However they are worded, all statements below give machine-learned estimates of the named method's results, not calculations or measurements. Some random noise has been added.

ML-estimated r2SCAN predicts the interface segregation energy (lowest-energy interface site minus semiconductor bulk site) for an interface between Be (hcp) and SiGe(001) containing the C_i defect (remark: an idealized interface) to be about -2.2 eV.
As for a defect pair in monolayer MoSe2 with one Fe atom in place of a host Mo atom next to an added Fe atom on top of the layer, the pair binding strength (energy by which the neutral pair lies below its separate neutral constituents) with ML-estimated HSE06 comes out at about 2.6 eV.
Checked the ML-estimated r2SCAN+rVV10 relaxed separation energy per unit area for Na(110) in contact with OsB2(110) (ruthenium diboride structure) across an interface containing an amount of B equivalent to 1.11 ML (remark: this method has passed no lab check, and failed one on pairs that react) and got 2.06 J/m2.
ML-estimated r2SCAN puts the interfacial work of separation (both surfaces relaxed, impurity retained by the one that binds it more strongly) for TiN(001) on B-ended CuAl2-type Ta2B(001) with 0.44 ML of H where the two meet (remark: not checked against measurements) at 1.1 J/m2.
Entry for the nearest-neighbour pair of Ti on the Al sublattice and S substituting for O in θ-Al2O3: ML-estimated HSE06 neutral-state binding energy = about -0.56 eV.
The value we adopt for the ML-estimated r2SCAN+rVV10 work of separation (relaxed, with the impurity staying on whichever surface gives the lower energy) of an interface holding 0.55 ML of P between Ta(110) and Pd2Si(10-11) (Fe2P structure) (remark: this method has passed no lab check, and failed one on pairs that react) is 2.11 J/m².
Property: interfacial work of separation (both surfaces relaxed, impurity retained by the one that binds it more strongly); system: the Ti(0001)/SnO2(110) (rutile structure) interface with a sheet density of 9.3e14 Cr atoms per cm² (remark: this method failed a lab check: a work of adhesion's change between two substrates); ML-estimated r2SCAN+rVV10 value: 5.35 J/m².
